Predictions of a model fitted to DFT (not calculations).

We ran ML-HSE06 on antisite Se on the Zn sublattice (SeZn) in ZnCd₄Se₅ (No. 160) (remark: further charges may be stable) and found that its acceptor level (-1/0) above Ev is 1.5 eV.
We ran ML-HSE06 on a N substitutional on O (NO) in PaBiO₄ (No. 15) (remark: further charges may be stable) and found that its acceptor level (-1/0) above Ev is 1.2 eV.